Surrogate-model predictions

wurtzite GaN, Ge_Ga-Zn_Ga pair / surrogate HSE06 / binding energy (positive if they attract) (Fermi level at mid-gap): 0.52 eV
α-Al2O3, nearest-neighbour configuration of C on the O sublattice and Ta occupying one Al site / ML-estimated HSE06 / binding energy (positive if they attract) (C_O(+3) + Ta_Al(+2) → C_O–Ta_Al(+5)): -1.74 eV